crystal & symmetry & theory & absolute value of the spin polarization at E$_{F}$ [%] \\
\hline
TiMo$_{23}$N$_{48}$ (titanium molybdenum nitride) & Pmm2 & ML-DFT-r2SCAN & 20 \\